Fm-3m Na2Te(111)/Fm-3m Xe(111) junction by ML-r2SCAN+rVV10 with HSE06 band edges -> valence offset (film less substrate) 3.77 eV
P-42_1m BaSe3(101)/Pnma CaZrO3(010) junction by ML-r2SCAN+rVV10 with HSE06 band edges -> valence offset (film less substrate) 2.03 eV
P2_1/c Ba3As14(010)/P4mm BaTiO3(110) junction by ML-r2SCAN+rVV10 with HSE06 band edges -> valence offset (film less substrate) 2.35 eV
P63/mmc BN(0001) on Pnma CsPbBr3(010) by ML-r2SCAN+rVV10 with HSE06 band edges -> valence offset (film less substrate) -1.01 eV
Fm-3m K2Se(111)/Fd-3m B(111) junction, coincidence cell 3 by ML-r2SCAN+rVV10 with HSE06 band edges -> valence offset (film less substrate) 0.73 eV
R-3m CdCl2(0001)/P4/nmm Ba2OTe(001) junction by ML-r2SCAN+rVV10 with HSE06 band edges -> valence offset (film less substrate) -4.28 eV
I-4 ZnAl2Se4(100)/P6_3/mmc YCuO2(11-20) junction, coincidence cell 2 by ML-r2SCAN+rVV10 with HSE06 band edges -> valence offset (film less substrate) -1.90 eV
Fm-3m CaF2(110) on Pnma LaBO3(011) by ML-r2SCAN+rVV10 with HSE06 band edges -> valence offset (film less substrate) -2.48 eV
P-4m2 InGaAs2(100) [zincblende (110)]/Pnma BaI2(100) junction by ML-r2SCAN+rVV10 with HSE06 band edges -> valence offset (film less substrate) 1.86 eV
Cmc21 SrBi2Ta2O9(100) on I41/a BaMoO4(001) by ML-r2SCAN+rVV10 with HSE06 band edges -> valence offset (film less substrate) 0.79 eV
F-43m ZnS(110)/P2/c ScNbO4(110) junction by ML-r2SCAN+rVV10 with HSE06 band edges -> valence offset (film less substrate) 2.18 eV
Pnma MoO3(100)/Fm-3m Li2S(111) junction by ML-r2SCAN+rVV10 with HSE06 band edges -> valence offset (film less substrate) -2.43 eV
4H SiC(10-10) on Pna21 ZnSiN2(010) by ML-r2SCAN+rVV10 with HSE06 band edges -> valence offset (film less substrate) 1.15 eV
P6_3/mmc MoSe2(0001)/P4_2/mnm MgF2(100) junction by ML-r2SCAN+rVV10 with HSE06 band edges -> valence offset (film less substrate) 6.05 eV
Fm-3m CaTe(100) on I-42m Ag2BaGeS4(001) by ML-r2SCAN+rVV10 with HSE06 band edges -> valence offset (film less substrate) 0.42 eV
Pm-3m PbTiO3(100)/P4_12_12 TeO2(101) junction by ML-r2SCAN+rVV10 with HSE06 band edges -> valence offset (film less substrate) 0.87 eV
P6_3/m AcBr3(10-10)/R-3m RbLuSe2(10-14) junction by ML-r2SCAN+rVV10 with HSE06 band edges -> valence offset (film less substrate) -2.12 eV
Fm-3m NaBr(100)/P6_222 CrSi2(10-10) junction by ML-r2SCAN+rVV10 with HSE06 band edges -> valence offset (film less substrate) -3.67 eV
Fm-3m CaSe(100)/R-3 Ba2BiSbO6(11-20) junction by ML-r2SCAN+rVV10 with HSE06 band edges -> valence offset (film less substrate) 0.85 eV
P4mm PbTiO3(210)/Cmc2_1 Zn2PN3(100) junction by ML-r2SCAN+rVV10 with HSE06 band edges -> valence offset (film less substrate) -0.04 eV
I4/mmm SnF4(001)/P4_2/m PtSe(100) junction by ML-r2SCAN+rVV10 with HSE06 band edges -> valence offset (film less substrate) -4.96 eV
R-3 TiNb3O6(11-20)/P4_2/mnm SnO2(110) junction by ML-r2SCAN+rVV10 with HSE06 band edges -> valence offset (film less substrate) 2.77 eV
Amm2 BaTiO3(010)/Fd-3m MgAl2O4(110) junction by ML-r2SCAN+rVV10 with HSE06 band edges -> valence offset (film less substrate) 0.38 eV
I-42d CuInS2(101)/Fm-3m KH(100) junction by ML-r2SCAN+rVV10 with HSE06 band edges -> valence offset (film less substrate) 0.26 eV